Estimates, from a fitted model

Columns: ML-estimated κ_L [W m⁻¹ K⁻¹]; ML-estimated heat of formation [eV/at.]; ML-estimated Debye temperature [K]
Ge₂Si₂Sr = 5.3 -0.32 340
Ce₀.₉₁Fe₂Ru₂Sb₁₁.₉₇ = 1.56 -0.29 290
Im3̄ RuPdSb₅.₉₈P₀.₀₂ = 1.44 -0.26 220
LuGe9P9Rh3 = 7.7 -0.48 420
As₃SiY = 3.01 -0.69 300
As₃PrZn₃ = 2.44 -0.65 290
Cu₂Ga₀.₁₁Ge₀.₈₉Se₃ = 2.05 -0.32 240
As₅BCd₄Sr₂ = 1.31 -0.52 230
Pnma Ag₂GeTe₂ = 0.426 -0.12 150
GaNiTe₂ = 4.06 -0.39 190
Cu₀.₀₀₉₉Li₀.₀₀₀₁Bi₂S₃ = 1.02 -0.30 190
ZnAs3 = 3.40 -0.15 270
CoPdSb₆ = 2.43 -0.21 240
I4̄2d Cu₀.₇Ag₀.₃InTe₂ = 2.11 -0.31 180
MnAu2Te2 = 0.66 -0.21 140
Ru₀.₉₇Zr₀.₀₃S₂ = 18.9 -0.72 540
MgSe₄Ta₂ = 6.0 -1.1 260
F-43m VCoBi = 5.3 -0.03 270
AgScSe₂ = 0.84 -1.2 220
Cd₂NbSb₂ = 1.49 -0.18 210
AsGd₄InNd₄S₁₅ = 1.14 -2.0 280
Cr0.4Bi1.6S3 = 1.10 -0.42 210
Ag₃P₇Si = 1.71 -0.13 330
AsCoZr = 13.2 -0.9 440